# Predictions of a model fitted to DFT for possibly hypothetical materials

Sc2Cu3Sn5 (space group Ibam), (150) surface plane
functional: ML-RPBE
C adsorption energy (RPBE): 3.00 eV

SrPt2Ga3 (space group C2/m), (001) surface plane
functional: ML-r2SCAN
adsorption energy E_ads of C at the r2SCAN level: 3.52 eV

Sc12Ni5Sb (space group Immm), (103) surface
functional: ML-RPBE
O adsorption energy (RPBE): -3.37 eV

Y2CuZnAs2O2 (space group P-4m2), (001) surface plane
functional: ML-r2SCAN
adsorption energy E_ads of H at the r2SCAN level: -0.57 eV

Sr3Be3AlInO9 (space group P-1), (112) surface plane
functional: an ML model of the study of adsorption in HSE06 (starting from r2SCAN's structures)
H2O adsorption energy (HSE06): -1.13 eV

Ni11Pt20Ga4Au4Zn3 (space group Cmmm), (100) surface plane
functional: ML-r2SCAN
adsorption energy E_ads of O at the r2SCAN level: 2.50 eV

CuNiPdAu (space group P-4m2), (110) surface plane
functional: ML-RPBE
H adsorption energy (RPBE): -0.24 eV

Y7In3N2 (space group I4/mmm), (110) surface
functional: an ML model of the study of adsorption in HSE06+D4 (starting from r2SCAN's structures)
adsorption energy E_ads of CO calculated using HSE06 with the D4 dispersion correction: -2.46 eV

Cu2V (space group Cm), (20-1) surface plane
functional: an ML model of the study of adsorption in HSE06 (starting from r2SCAN's structures)
HSE06-calculated hydrogen adsorption energy ΔE_H: -0.69 eV

NbV3Ru6 (space group P21/m), (30-1) surface
functional: an ML model of the study of adsorption in HSE06 (starting from r2SCAN's structures)
CO adsorption energy (HSE06): -2.25 eV

Fe5In (space group Cmmm), (010) surface plane
functional: ML-RPBE
O adsorption energy (RPBE): -0.62 eV

LaCu2Sn2 (space group C2/m), (20-1) surface plane
functional: ML-RPBE
O adsorption energy (RPBE): -0.81 eV

HfCu15Sn4 (space group P4/mmm), (115) surface plane
functional: an ML model of the study of adsorption in HSE06+D4 (starting from r2SCAN's structures)
adsorption energy E_ads of OH calculated using HSE06 with the D4 dispersion correction: -1.31 eV

Ni2MnIn (space group Fm-3m), (331) surface plane
functional: ML-RPBE
H adsorption energy (RPBE): -0.49 eV

Nb3Ir5 (space group Amm2), (100) surface plane
functional: ML-RPBE
RPBE E_ad(OH): -0.90 eV

Sr4Ga2S7 (space group F-43m), (110) surface plane
functional: ML-RPBE
H adsorption energy (RPBE): 0.54 eV

MgPd2Si (space group Fm-3m), (110) surface plane
functional: ML-r2SCAN
NH3 adsorption energy using the regularized-restored SCAN (r²SCAN) functional: -0.81 eV

RuTi3O8 (space group Immm), (114) surface plane
functional: ML-RPBE
O adsorption energy (RPBE): 2.18 eV

CeNi2P2 (space group I4/mmm), (310) surface plane
functional: an ML model of the study of adsorption in HSE06+D4 (starting from r2SCAN's structures)
O* adsorption energy ΔE_ads (hybrid DFT, HSE06+D4): -1.19 eV

Al4Cr5P4 (space group R3m), (11-20) surface plane
functional: an ML model of the study of adsorption in HSE06 (starting from r2SCAN's structures)
HSE06-calculated hydrogen adsorption energy ΔE_H: -0.62 eV

ScTiNbB6 (space group R3m), (01-12) surface plane
functional: ML-RPBE
O adsorption energy (RPBE): -2.04 eV

Ni16GaB15 (space group Amm2), (111) surface plane
functional: ML-r2SCAN
H2O adsorption energy using the regularized-restored SCAN (r²SCAN) functional: -0.69 eV

Tb2PbSe4 (space group P2/m), (11-1) surface
functional: an ML model of the study of adsorption in HSE06+D4 (starting from r2SCAN's structures)
H* adsorption energy ΔE_ads (hybrid DFT, HSE06+D4): 1.20 eV

Ti2Mn18Hg3Cd (space group P4mm), (001) surface plane
functional: ML-RPBE
O adsorption energy (RPBE): 1.01 eV

NaNi33Zn24Ga3Pb3 (space group Cmm2), (001) surface plane
functional: ML-r2SCAN
adsorption energy E_ads of H at the r2SCAN level: -0.35 eV

Pb3Ir2O7 (space group P2/c), (100) surface plane
functional: ML-r2SCAN
adsorption energy E_ads of H at the r2SCAN level: -0.31 eV

dicalcium stannate (space group Pbam), (111) surface plane
functional: ML-r2SCAN
adsorption energy E_ads of Cl at the r2SCAN level: -0.49 eV

LaYbNiN (space group Cmcm), (111) surface plane
functional: an ML model of the study of adsorption in HSE06 (starting from r2SCAN's structures)
HSE06-calculated hydrogen adsorption energy ΔE_H: -0.93 eV

Cu4Hg (space group I4/m), (121) surface plane
functional: ML-RPBE
C adsorption energy (RPBE): 3.53 eV

CoPb (space group P4/ncc), (112) surface plane
functional: an ML model of the study of adsorption in HSE06+D4 (starting from r2SCAN's structures)
O* adsorption energy ΔE_ads (hybrid DFT, HSE06+D4): 0.58 eV

La3SnTe2 (space group Immm), (101) surface plane
functional: ML-BEEF-vdW, on RPBE's structures
ΔE_ads of O* (DFT, BEEF-vdW): -1.75 eV

RhIrSi (space group Pnma), (210) surface plane
functional: an ML model of the study of adsorption in HSE06+D4 (starting from r2SCAN's structures)
H* adsorption energy ΔE_ads (hybrid DFT, HSE06+D4): -0.87 eV